According to ML-DFT-r2SCAN, tetragonal PrMg8In4(301) surface in I4/mmm, No. 139 has a surface energy of 0.73 J/m².

According to ML-r2SCAN+rVV10 with HSE06 band edges, Pnma Ca3SiO(110) on top of I41/amd BaCu2O2(100) has a valence offset (film less substrate) of 2.51 eV.

At the ML-DFT-r2SCAN level, orthorhombic LaRu2SnC in Cmcm, No. 63 shows a bulk modulus of 148 GPa.

According to ML-r2SCAN+rVV10, monoclinic SrLa5P6 in Pm, No. 6 has a formation energy of -1.68 eV per atom.

At the ML-r2SCAN+rVV10 level, Te0.63S0.25Ge0.12 glass (remark: a learned potential made the glass) shows a Young's modulus of 18.6 GPa.

According to ML-r2SCAN+rVV10, BaLaAl in P4/nmm has a bulk modulus of 23.1 GPa.

At the ML-DFT-r2SCAN level, tetragonal Sc2NbGa3Ir3Ru2(101) surface in P4/mmm, No. 123 shows a work function of 4.11 eV.

According to ML-r2SCAN+rVV10, amorphous Si59K34Ge7 oxide (remark: a learned potential made the glass) has a Young's modulus of 39.3 GPa.